# Machine-learning estimates for known or invented materials

With ML-r²SCAN+U, we obtain for Ni2Sn3K2P15(01-18) surface (space group R-3m) a specific surface energy of 0.5 J/m2.